Estimates, from a fitted model

# ML-estimated Debye temperature θ_D [K]; ML-estimated compression modulus [gigapascals]; ML-estimated microhardness [gigapascals]; ML-estimated melting point [K]; ML-estimated thermal conductivity [W m⁻¹ K⁻¹]
SeVI3, 130, 14.7, 1.08, 631, 0.64
YIrGa, 230, 126, 6.5, 1740, 13.0
Mg8Ni5, 390, 72, 4.38, 1044, 36.8
Tm0.25Gd0.75, 180, 39.0, 0.69, 1518, 7.1
Al2Ce4O9Si2Ti3, 470, 147, 9.6, 2078, 2.32
Sr0.5Ca0.5Fe2As2, 270, 66, 3.91, 1517, 2.36
Mo5Si0.53P2.47, 440, 252, 12.6, 2036, 10.5
hexagonal Rb5Si2Au (No. 194), 140, 15.4, 1.03, 834, 0.67
La2GeB2Pd5, 250, 125, 5.1, 1525, 16.3
Y2Fe2CuAs2C2, 350, 120, 6.3, 1550, 4.38
LuRu4P2, 360, 215, 9.3, 2016, 11.0
Mo0.85Re0.15, 430, 280, 4.52, 2627, 49.3
Mn2BPd3, 290, 154, 5.1, 1468, 20.0
hexagonal FeSb (No. 194), 320, 81, 4.76, 1322, 7.3
Er5Pd2Ge4, 290, 96, 5.1, 1904, 5.7
FeGaHfRh, 390, 197, 7.3, 1842, 6.6